# Learned estimates of DFT results for materials that may not exist

At the ML-r2SCAN with HSE06 band edges level, the TaB2/Si(111) contact (remark: this method failed a lab check) shows an electron barrier of 0.52 eV.